Properties predicted by machine learning:

ML-r2SCAN meta-GGA gives cubic InAuLaCa (F-43m, #216) an average interband ε₂ between 800 and 2500 nm of 23.9.
ML-r2SCAN meta-GGA predicts that tetragonal Ta2Au9Sb (P4/mmm, #123) has an average interband ε₂ between 800 and 2500 nm of 47.4.
ML-r2SCAN meta-GGA predicts that rhombohedral Zn8IrMg3 (R3m, #160) has an average interband ε₂ between 800 and 2500 nm of 44.8.
ML-r2SCAN meta-GGA gives tetragonal AgNi6Sc (P4/mmm, #123) an average interband ε₂ between 800 and 2500 nm of 47.8.
ML-r2SCAN meta-GGA predicts that cubic Bi2Ni8Se (Fd-3m, #227) has an average interband ε₂ between 800 and 2500 nm of 43.3.
ML-r2SCAN meta-GGA gives trigonal FeGe4 (P3121, #152) an average interband ε₂ between 800 and 2500 nm of 34.8.
ML-r2SCAN meta-GGA gives LaAuMgGa2 (I-4m2) an average interband ε₂ between 800 and 2500 nm of 26.8.
ML-r2SCAN meta-GGA gives rhombohedral Ga3ZnIr4 (R-3m, #166) an average interband ε₂ between 800 and 2500 nm of 16.2.
ML-r2SCAN meta-GGA predicts that orthorhombic CoScTi (Imma, #74) has an average interband ε₂ between 800 and 2500 nm of 38.2.
ML-r2SCAN meta-GGA predicts that rhombohedral Ru4Ac7O15Cl2 (R-3m, #166) has an average interband ε₂ between 800 and 2500 nm of 0.1.
ML-r2SCAN meta-GGA predicts that TiAl2Ga4Au8 (C2/m) has an average interband ε₂ between 800 and 2500 nm of 61.5.
ML-r2SCAN meta-GGA predicts that hexagonal Cu6Mg2Mn (P-62m, #189) has an average interband ε₂ between 800 and 2500 nm of 49.0.
ML-r2SCAN meta-GGA gives BaRh2Zn (Pmmn) an average interband ε₂ between 800 and 2500 nm of 27.8.
ML-r2SCAN meta-GGA predicts that orthorhombic BiMgPd (Cmcm, #63) has an average interband ε₂ between 800 and 2500 nm of 27.4.
ML-r2SCAN meta-GGA gives orthorhombic PtPdMg3 (Cmcm, #63) an average interband ε₂ between 800 and 2500 nm of 32.7.
ML-r2SCAN meta-GGA predicts that tetragonal Pt6Zn4TiLa9 (P-4, #81) has an average interband ε₂ between 800 and 2500 nm of 45.5.
ML-r2SCAN meta-GGA predicts that YIr2Si2 (I4/mmm) has an average interband ε₂ between 800 and 2500 nm of 22.3.
ML-r2SCAN meta-GGA gives Sr6ZnAl (P-3c1) an average interband ε₂ between 800 and 2500 nm of 31.5.
ML-r²SCAN+rVV10 gives Al3Ni3Sn2S5 (P63/mmc) an average interband ε₂ between 800 and 2500 nm of 13.3.
ML-r2SCAN meta-GGA gives rhombohedral Zn3IrY2 (R-3m, #166) an average interband ε₂ between 800 and 2500 nm of 35.6.
ML-r2SCAN meta-GGA gives Ga5Ge2Si (I4/mcm) an average interband ε₂ between 800 and 2500 nm of 74.4.
ML-r2SCAN meta-GGA gives trigonal MgGa2La3 (P-3m1, #164) an average interband ε₂ between 800 and 2500 nm of 36.2.
ML-r2SCAN meta-GGA predicts that NaAl (Pm-3m) has an average interband ε₂ between 800 and 2500 nm of 20.0.
ML-r²SCAN+rVV10 predicts that orthorhombic La9Si2As3P3 (Cmmm, #65) has an average interband ε₂ between 800 and 2500 nm of 9.6.
ML-r2SCAN meta-GGA predicts that hexagonal GaMn3B (P63/mmc, #194) has an average interband ε₂ between 800 and 2500 nm of 31.4.
ML-r²SCAN+rVV10 gives monoclinic TiPuSe4 (P2/m, #10) an average interband ε₂ between 800 and 2500 nm of 11.6.
ML-r2SCAN meta-GGA gives rhombohedral Ru5CoNb6 (R3m, #160) an average interband ε₂ between 800 and 2500 nm of 51.1.
ML-r2SCAN meta-GGA predicts that orthorhombic Mo8VTa3 (Immm, #71) has an average interband ε₂ between 800 and 2500 nm of 39.6.
ML-r2SCAN meta-GGA gives monoclinic Al2Ca8Sb (C2/m, #12) an average interband ε₂ between 800 and 2500 nm of 26.5.
ML-r2SCAN meta-GGA gives Y2Sc2Si3Pt3Au (I4/mmm) an average interband ε₂ between 800 and 2500 nm of 24.6.
ML-r2SCAN meta-GGA gives trigonal Cr4Nb4Sc3Hf3 (P3, #143) an average interband ε₂ between 800 and 2500 nm of 48.0.
ML-r2SCAN meta-GGA gives tetragonal RuBi2Sn2In4Ca15 (I-4m2, #119) an average interband ε₂ between 800 and 2500 nm of 19.8.